Estimates for ideal, clean interfaces

{"compound": "TiRe(110) (Pm-3m) deposited on Ca4P2O(001) (I4/mmm)", "method": "surrogate r2SCAN+rVV10", "remark": "this method failed a lab check: work of separation", "work of separation [J/m²]": 1.83}
{"compound": "Y2C3(100) (I-43d) deposited on SmSF(001) (P4/nmm)", "method": "surrogate r2SCAN+rVV10", "remark": "this method failed a lab check: work of separation", "work of separation [J/m²]": 1.45}
{"compound": "V3Sb(100) (Pm-3n) deposited on Ti6O(10-10) (P-31c)", "method": "surrogate r2SCAN+rVV10", "work of separation [J/m²]": 4.26}
{"compound": "Cs2GeF6(110) (Fm-3m) deposited on TbN(100) (Fm-3m)", "method": "surrogate r2SCAN+rVV10", "work of separation [J/m²]": 0.51}
{"compound": "I4/mcm Nb5Si3(101) on C2/m Hf2Te(100)", "method": "surrogate r2SCAN+rVV10", "work of separation [J/m²]": 2.73}
{"compound": "CaCd2As2(0001) (P-3m1) deposited on InAs(111)A (F-43m)", "method": "surrogate r2SCAN+rVV10", "work of separation [J/m²]": 0.7}
{"compound": "P-6m2 ZrTe(11-20) on R-3m Al4C3(0001)", "method": "surrogate r2SCAN+rVV10", "remark": "this method failed a lab check: work of separation", "work of separation [J/m²]": 0.76}
{"compound": "SrMg(110) (Pm-3m) deposited on AgLaOS(102) (P4/nmm)", "method": "surrogate r2SCAN+rVV10", "remark": "this method failed a lab check: work of separation", "work of separation [J/m²]": 1.3}
{"compound": "Ir2Si(100) (Pnma) deposited on Ta2B(101) (I4/mcm)", "method": "surrogate r2SCAN+rVV10", "work of separation [J/m²]": 6.37}
{"compound": "Pt2Si(100) (I4/mmm) deposited on SrTiO3(100) (Pm-3m)", "method": "surrogate r2SCAN+rVV10", "remark": "this method failed a lab check: work of separation", "work of separation [J/m²]": 1.34}
{"compound": "Cmcm TaB(001) on Cmcm ScGe(111)", "method": "surrogate r2SCAN+rVV10", "work of separation [J/m²]": 3.35}
{"compound": "YB12(111) (Fm-3m) deposited on CoSn2(110) (I4/mcm)", "method": "surrogate r2SCAN+rVV10", "work of separation [J/m²]": 2.77}
{"compound": "ZnAs(010) (Pbca) deposited on PbZrO3(011) (Pbam)", "method": "surrogate r2SCAN+rVV10", "work of separation [J/m²]": 0.92}
{"compound": "ScPt(111) (Pm-3m) deposited on Nb5N6(0001) (P63/mcm)", "method": "surrogate r2SCAN+rVV10", "work of separation [J/m²]": 3.31}
{"compound": "Bi2Sn2O7(110) (Fd-3m) deposited on Rb2TeCl6(100) (Fm-3m)", "method": "surrogate r2SCAN+rVV10", "work of separation [J/m²]": 0.21}
{"compound": "Zr(10-11) (P63/mmc) deposited on SrMg2As2(0001) (P-3m1)", "method": "surrogate r2SCAN+rVV10", "remark": "this method failed a lab check: work of separation", "work of separation [J/m²]": 1.62}
{"compound": "Zr3Ge(100) (P42/n) deposited on Re(10-10) (P63/mmc)", "method": "surrogate r2SCAN+rVV10", "work of separation [J/m²]": 4.35}
{"compound": "P-3m1 Ta2C(01-11) on P-6m2 MoP(10-10)", "method": "surrogate r2SCAN+rVV10", "work of separation [J/m²]": 3.38}
{"compound": "P42/mnm Ti2N(110) on Fm-3m Pb(100)", "method": "surrogate r2SCAN+rVV10", "work of separation [J/m²]": 2.58}
{"compound": "Ti3Se4(10-10) (P63/m) deposited on MgCu2(110) (Fd-3m)", "method": "surrogate r2SCAN+rVV10", "work of separation [J/m²]": 1.65}
{"compound": "MnF2(100) (P42/mnm) deposited on CaCd2Sb2(0001) (P-3m1)", "method": "surrogate r2SCAN+rVV10", "work of separation [J/m²]": 0.46}
{"compound": "P-6m2 NbN(10-10) on Ccce AuSn4(001)", "method": "surrogate r2SCAN+rVV10", "work of separation [J/m²]": 0.86}
{"compound": "TmMg(110) (Pm-3m) deposited on Zr2Se(100) (Pnnm)", "method": "surrogate r2SCAN+rVV10", "work of separation [J/m²]": 1.96}
{"compound": "MgSb2O6(001) (P42/mnm) deposited on CeO2(111) (Fm-3m)", "method": "surrogate r2SCAN+rVV10", "work of separation [J/m²]": 1.62}